## LaSTe [No. 129]
ML-r2SCAN+rVV10 results
cohesive energy E_c including the spin-orbit interaction: 5.0 eV/atom

## CaMgAuGa [No. 12]
ML-DFT-r2SCAN results
cohesive energy E_c including the spin-orbit interaction: 3.2 eV/atom

## Ag2GeSbS4 [Pmn21]
ML-DFT-r2SCAN results
cohesive energy E_c including the spin-orbit interaction: 3.2 eV/atom

## Hf₂Cu₃Si₄Ir₂Au₇ [No. 12]
ML-DFT-r2SCAN results
cohesive energy E_c including the spin-orbit interaction: 4.8 eV/atom

## Sc₂IrPt [No. 225]
ML-DFT-r2SCAN results
cohesive energy E_c including the spin-orbit interaction: 6.1 eV/atom

## SrAg₂ZnF₆ [No. 14]
ML-DFT-r2SCAN results
cohesive energy E_c including the spin-orbit interaction: 3.9 eV/atom

## Cs₅SnI₁₉ [No. 107]
ML-r2SCAN+rVV10 results
cohesive energy E_c including the spin-orbit interaction: 2.0 eV/atom

## La₂ZnO₄ [No. 12]
ML-DFT-r2SCAN results
cohesive energy E_c including the spin-orbit interaction: 6.0 eV/atom